Approximate values: calculated results with some random noise added.

Modelling the La(Hf)–Hᵢ center in monoclinic ordered Hf₀.₅Zr₀.₅O₂ (Pc, #7, an ordered alloy) with approximate HSE06 hybrid DFT, one finds that the binding energy of the complex (> 0 is attractive) for neutral pair from neutral constituents is 5.23 eV.
If approximate HSE06 hybrid DFT is used for the C(S)–Ti(Mo) center in 2H-MoS₂, the resulting binding energy of the complex (> 0 is attractive) for neutral pair from neutral constituents is -0.71 eV.
Within approximate HSE06 hybrid DFT, the binding energy of the complex (> 0 is attractive) for neutral pair from neutral constituents for Mg on Ga's site next to S on P's site in zinc-blende GaP (F-43m) comes to about 3.17 eV.
This section concerns the N(P)–V(P) center in InP, whose binding energy of the complex (> 0 is attractive) for neutral pair from neutral constituents in approximate HSE06 hybrid DFT is about 0.56 eV.
The approximate HSE06 hybrid DFT value of the binding energy of the complex (> 0 is attractive) for neutral pair from neutral constituents for the Be(C)–Sn(C) center in cubic diamond (C) is 5.42 eV.
Going by approximate HSE06 hybrid DFT, the binding energy of the complex (> 0 is attractive) for neutral pair from neutral constituents for a vanadium dopant on a silicon site neighboring an interstitial fluorine atom in 4H-SiC should be about 2.5 eV.
